Output of a DFT surrogate for materials that may not exist (not simulated directly)

compound & symmetry & method & phonon contribution to the Helmholtz free energy (T = 600 K) [meV atom⁻¹] \\
\hline
GeOSe & P-421m & ML-r2SCAN meta-GGA & -110 \\
tetragonal Mo$_4$Ni$_3$Cd$_3$O$_{18}$ & I-4m2, no. 119 & ML-r2SCAN meta-GGA & -59 \\